Estimates for ideal, clean interfaces

When Fd-3m Si(111) on F-43m AlAs(111)A is calculated with ML-r²SCAN+rVV10, the work of separation W_sep is 1.7 J/m².
When cubic Rb2Se(111) with an orthorhombic PtGe2(010) overlayer is calculated with ML-r²SCAN+rVV10 (remark: this method failed a lab check: work of separation), the work of separation W_sep is 0.35 J/m².
When hexagonal TiB2(0001) with a face-centered cubic Rh(100) overlayer is calculated with ML-r²SCAN+rVV10, the work of separation W_sep is 7.07 J/m².
When monoclinic HgCdO2(11-1) with a body-centered cubic Mo(110) overlayer is calculated with ML-r²SCAN+rVV10 (remark: this method failed a lab check: work of separation), the work of separation W_sep is 2.93 J/m².
We ran ML-r²SCAN+rVV10 on R3m Sb2TeSe2(0001) on Fm-3m KI(110) and found that its work of separation W_sep is 0.22 J/m².
When tetragonal BaMoO4(001) with an orthorhombic Cr3C2(100) overlayer is calculated with ML-r²SCAN+rVV10 (remark: this method failed a lab check: work of separation), the work of separation W_sep is 1.84 J/m².
When LiGaO2(100) (β-NaFeO2 structure) with a RuAl(110) overlayer is calculated with ML-r²SCAN+rVV10 (remark: this method failed a lab check: a work of adhesion's change between two substrates), the work of separation W_sep is 1.91 J/m².
We ran ML-r²SCAN+rVV10 on Pm-3m BaNbO3(100) on P4/mbm V3B2(110) and found that its work of separation W_sep is 3.16 J/m².